Predictions of a model fitted to DFT for possibly hypothetical materials.

Ba2OS (R-3m); ML-r2SCAN+rVV10; phonon contribution to the Helmholtz free energy (T = 200 K): -1.9 meV atom⁻¹
Ca₂ZnBiSb (No. 59); ML-r2SCAN+rVV10; phonon contribution to the Helmholtz free energy (T = 200 K): -13.1 meV atom⁻¹
OsGa₂ (No. 58); ML-DFT (r2SCAN); phonon contribution to the Helmholtz free energy (T = 200 K): 10.7 meV atom⁻¹
Nb₂SnBi₄O₁₂ (No. 36); ML-DFT (r2SCAN); phonon contribution to the Helmholtz free energy (T = 200 K): 37.5 meV atom⁻¹